Compound, Symmetry, System, Theory, Remark, Result
Ag2CdGeTeSe3, Cm, "Cd vacancy, in the growth that favours it most", ML-r2SCAN+rVV10 with HSE06 band edges, further charges may be stable, formation energy with Fermi level in mid gap 0.93 eV
Cs3Al2As3, No. 11, "Si_Al, defect formation energy minimized over growth conditions", ML-r2SCAN+rVV10 with HSE06 band edges, further charges may be stable, formation energy with Fermi level in mid gap 0.66 eV
Ra4GeP4, No. 137, "V_Ge, defect formation energy minimized over growth conditions", ML-r2SCAN with HSE06 band edges, further charges may be stable, formation energy with Fermi level in mid gap 0.87 eV
KSmSe2, No. 166, "V_K, defect formation energy minimized over growth conditions", ML-r2SCAN+rVV10 with HSE06 band edges, further charges may be stable, formation energy with Fermi level in mid gap 0.18 eV
CuSc3O6, No. 65, H_i, "an ML model of the study of a defect (r2SCAN, against HSE06's band edges)", further charges may be stable, "defect's formation energy in mid-gap, under the growth that favours it 0.22 eV"
BiInS3, P21/m, O on Bi's site, "an ML model of the study of a defect (r2SCAN+rVV10, against HSE06's band edges)", further charges may be stable, "defect's formation energy in mid-gap, under the growth that favours it 1.63 eV"
MgGeTe2, No. 166, "I_Te, defect formation energy minimized over growth conditions", ML-r2SCAN+rVV10 with HSE06 band edges, further charges may be stable, formation energy with Fermi level in mid gap 0.74 eV
Ba3SrO4, No. 65, "H_i, defect formation energy minimized over growth conditions", ML-r2SCAN with HSE06 band edges, further charges may be stable, formation energy with Fermi level in mid gap 0.40 eV
CaBr2·6H2O, No. 150, "Hg_O, defect formation energy minimized over growth conditions", ML-r2SCAN+rVV10 with HSE06 band edges, further charges may be stable, formation energy with Fermi level in mid gap 2.76 eV
Zn(N3)2, P21/c, Y on Zn's site, "an ML model of the study of a defect (r2SCAN+rVV10, against HSE06's band edges)", further charges may be stable, "defect's formation energy in mid-gap, under the growth that favours it 2.04 eV"
Ba6Sr2Zn3Se9S2, No. 61, "Se_Zn, defect formation energy minimized over growth conditions", ML-r2SCAN with HSE06 band edges, further charges may be stable, formation energy with Fermi level in mid gap 1.12 eV
Ag2CdGeSe4, No. 1, "B_Ge, defect formation energy minimized over growth conditions", ML-r2SCAN with HSE06 band edges, further charges may be stable, formation energy with Fermi level in mid gap 0.74 eV
Bi2GeO5, No. 36, "Al_Ge, defect formation energy minimized over growth conditions", ML-r2SCAN with HSE06 band edges, further charges may be stable, formation energy with Fermi level in mid gap 0.00 eV
Cs2Na4NdBO6, No. 14, "O_i, defect formation energy minimized over growth conditions", ML-r2SCAN with HSE06 band edges, further charges may be stable, formation energy with Fermi level in mid gap 1.17 eV
CsAg5Te3, No. 136, "P_Te, defect formation energy minimized over growth conditions", ML-r2SCAN+rVV10 with HSE06 band edges, further charges may be stable, formation energy with Fermi level in mid gap 1.15 eV
HgGaAlTe2Se2, No. 5, "Fe_Al, defect formation energy minimized over growth conditions", ML-r2SCAN with HSE06 band edges, further charges may be stable, formation energy with Fermi level in mid gap 0.45 eV
Sr2CaBi2, Cmc21, "interstitial Ca, in the growth that favours it most", ML-r2SCAN+rVV10 with HSE06 band edges, further charges may be stable, formation energy with Fermi level in mid gap 0.28 eV
FrBi(SO4)2, No. 148, "V_S, defect formation energy minimized over growth conditions", ML-r2SCAN with HSE06 band edges, further charges may be stable, formation energy with Fermi level in mid gap 4.68 eV
Ca4SiN4, P21/c, interstitial Zn, "an ML model of the study of a defect (r2SCAN, against HSE06's band edges)", further charges may be stable, "defect's formation energy in mid-gap, under the growth that favours it 1.99 eV"
Ca2PbTe3, No. 164, H_i, "an ML model of the study of a defect (r2SCAN, against HSE06's band edges)", further charges may be stable, "defect's formation energy in mid-gap, under the growth that favours it 1.90 eV"
IrF3, No. 167, "Li_Ir, defect formation energy minimized over growth conditions", ML-r2SCAN with HSE06 band edges, further charges may be stable, formation energy with Fermi level in mid gap 0.11 eV
Ba2YGaTe5, No. 36, "Mg_Y, defect formation energy minimized over growth conditions", ML-r2SCAN+rVV10 with HSE06 band edges, further charges may be stable, formation energy with Fermi level in mid gap 0.54 eV
BiAuSc2O6, No. 12, Ba_Au, "an ML model of the study of a defect (r2SCAN, against HSE06's band edges)", further charges may be stable, "defect's formation energy in mid-gap, under the growth that favours it 3.07 eV"
SrCN2, No. 166, "C_i, defect formation energy minimized over growth conditions", ML-r2SCAN with HSE06 band edges, further charges may be stable, formation energy with Fermi level in mid gap 3.72 eV